Surrogate-model predictions

Within estimated r2SCAN+rVV10, tetragonal TaAs (001)/hexagonal Nb$_{3}$Se$_{4}$ (10$\bar{1}$0) is found to have a work of separation per unit area of 2.56 J/m^2.
Within estimated r2SCAN+rVV10, tetragonal Cu$_{2}$CdSiTe$_{4}$ (110)/rhombohedral RbErS$_{2}$ (10$\bar{1}$4) is found to have a work of separation per unit area of 0.47 J/m^2.
Within estimated r2SCAN+rVV10, P6/mmm FeSn(10-10) on Fd-3m YPt2(111) is found to have a work of separation per unit area of 2.79 J/m^2.
Fm-3m Yb(111) on R-3m RbLuSe2(10-14) was studied in estimated r2SCAN+rVV10 (remark: this method failed a lab check: work of separation), where its work of separation per unit area equals 0.66 J/m^2.
orthorhombic SrCaSi (101)/monoclinic LuNbO$_{4}$ (110) was studied in estimated r2SCAN+rVV10, where its work of separation per unit area equals 1.79 J/m^2.
tetragonal NbPd$_{3}$ (001)/orthorhombic Gd$_{3}$NbO$_{7}$ (010) was studied in estimated r2SCAN+rVV10 (remark: this method failed a lab check: work of separation), where its work of separation per unit area equals 1.44 J/m^2.
bcc Cs (111)/cubic PbSe (111) was studied in estimated r2SCAN+rVV10 (remark: this method failed a lab check: work of separation), where its work of separation per unit area equals 0.85 J/m^2.
cubic LaMg$_{2}$ (100)/hexagonal TiB$_{2}$ (10$\bar{1}$2) was studied in estimated r2SCAN+rVV10, where its work of separation per unit area equals 3.58 J/m^2.
Within estimated r2SCAN+rVV10, tetragonal Sn (101)/hexagonal LaZn$_{5}$ (10$\bar{1}$0) is found to have a work of separation per unit area of 1.94 J/m^2.
trigonal PtS$_{2}$ (0001)/antiperovskite Na$_{3}$OCl (110) was studied in estimated r2SCAN+rVV10, where its work of separation per unit area equals 0.46 J/m^2.
Within estimated r2SCAN+rVV10, I-42d MgGeP2(110) on P21/c NdS2(100) is found to have a work of separation per unit area of 0.76 J/m^2.
Within estimated r2SCAN+rVV10, Pm-3m HoRh(111) on F-43m AlAs(110) (remark: this method failed a lab check: work of separation) is found to have a work of separation per unit area of 2.36 J/m^2.
γ′-Cu$_{3}$Al (021)/monoclinic Ni$_{3}$Sn$_{4}$ (100) was studied in estimated r2SCAN+rVV10, where its work of separation per unit area equals 2.83 J/m^2.
Within estimated r2SCAN+rVV10, monoclinic HgCdO$_{2}$ (100)/SiC (110) [F$\bar{4}$3m] is found to have a work of separation per unit area of 2.4 J/m^2.
Within estimated r2SCAN+rVV10, Os (0001) deposited on GaN (10$\bar{1}$0) (remark: this method failed its lab check) is found to have an interface separation energy of 2.35 J/m^2.
Within estimated r2SCAN+rVV10, Fm-3m Au(100) on P4/nmm ZrSiSe(001) is found to have a work of separation per unit area of 0.76 J/m^2.